Machine-learning estimates, not calculations

* TiRe(100) [Pm-3m] covered by ZrRh<sub>3</sub>(110) [Pm-3m]: ML-estimated r2SCAN+rVV10 work of separation 5.4 J m-2
* Fdd2 PdF4(100) on R-3 NaBiO3(0001): ML-estimated r2SCAN+rVV10 work of separation 1 J m-2
* Nb<sub>3</sub>Sn(111) [Pm-3n] covered by Au(111) [Fm-3m]: ML-estimated r2SCAN+rVV10 work of separation 3.3 J m-2
* P3121 BeF2(10-11) on I4/mmm Na2HgO2(110): ML-estimated r2SCAN+rVV10 work of separation 1.3 J m-2